| Formula | Symmetry | System | Method | Remark | Result |
|---|---|---|---|---|---|
| Zn2SnSiP4 | I-4 | neutral phosphorus-site vacancy, phosphorus-rich environment | ML-r2SCAN meta-GGA | - | formation energy 2.5 eV |
| interface of GaAs0.3125P0.6875 with In0.5Al0.375Ga0.125P, coherently strained to (001)-oriented In0.375Ga0.625As | - | - | ML-HSE06 + SOC | this method failed a lab check | electron barrier from the first layer into the second 0.2 eV |
| barium iridate | Pnma | (112) surface | ML-RPBE | - | adsorption energy of C by RPBE 2.6 eV |
| amorphous Pr2Si2O7 on 4H-SiC | - | - | ML-r2SCAN with hybrid band edges | a learned potential made the glass; this method failed a lab check; 4f levels left out | electron barrier 1.6 eV |
| CoAl (110)/scheelite-structured HfGeO4 (001) | - | - | ML-r2SCAN+rVV10 with HSE06 band edges | - | electron barrier 1.9 eV |
| amorphous SiO2/HfO2 with an oxide layer of 75% Rb and 25% C | - | - | ML-r2SCAN meta-GGA | a learned potential made the glass; this method failed a lab check; the HfO2 is largely crystalline | threshold shift -1.85 V |
| Ca2Ga2O5 | Ima2 | (Ca_O + O_Ca) defect complex, charge: 0 | ML-r2SCAN meta-GGA | - | energy to exchange two nearby atoms 7.9 eV |
| LaCuSe2 | Pnma | (102) surface, from the bulk band edges | ML-HSE06 hybrid DFT | - | ionization energy 5.4 eV |